Compound, Symmetry, Method, Remark, Result
"amorphous silicon gallium phosphorus barium oxide (Ga/(Si+Ga+P+Ba) = 0.15, P/(Si+Ga+P+Ba) = 0.1, Ba/(Si+Ga+P+Ba) = 0.08)", -, ML-r2SCAN meta-GGA, a learned potential made the glass, static dielectric constant 5.32
F-43m AlAs(100) on Fm-3m TiN(100), -, ML-r2SCAN+rVV10, this method failed a lab check, work of separation (WoS) 1.26 J/m²
Ca3Al4O9, P-1, ML-r2SCAN meta-GGA, -, hole effective mass 11.3 m0
"amorphous tin boron titanium silicon oxide (B/(Sn+B+Ti+Si) = 0.26, Ti/(Sn+B+Ti+Si) = 0.23, Si/(Sn+B+Ti+Si) = 0.07)", -, ML-r2SCAN+rVV10, a learned potential made the glass, per-atom formation energy -2.34 eV atom⁻¹